Task: estimate the ML-r2SCAN+rVV10 result for glassy Hf0.6La0.4O0.844N0.637 (remark: a learned potential made the glass).
Answer: Young's modulus 111 GPa

Q: What does ML-r2SCAN+rVV10 give for glassy Ga13As42Te45 (at.%) (remark: a learned potential made the glass)?
A: The Young's modulus is 23.5 GPa.

Task: estimate the ML-r2SCAN+rVV10 result for glassy Si25Sb55Te20 (at.%) (remark: a learned potential made the glass).
Answer: Young's modulus 32.6 GPa

Q: What does ML-r2SCAN+rVV10 give for glassy (Bi2O3)0.351(ZnO)0.649 (remark: a learned potential made the glass)?
A: The Young's modulus is 52.1 GPa.